Surrogate-model predictions

| formula | case | method | binding energy Eb ((Li_Ga–Zr_Ga)′ formed from Li_Ga′′ + Zr_Ga^{•}, energy released on pairing) [eV] |
|---|---|---|---|
| zinc-blende GaP | Zr_Ga-Li_Ga complex | estimated hybrid DFT (HSE06) | 0.88 |